Properties predicted by machine learning for real and hypothetical materials:

| Formula | Theory | Remark | Valence band offset ΔEv (positive if lower in Al0.25Ga0.75Sb) [eV] |
|---|---|---|---|
| Al0.8125Ga0.1875As/Al0.25Ga0.75Sb heterojunction on a (001) ZnSe substrate | ML-HSE06+SOC | this method failed a lab check | -1.52 |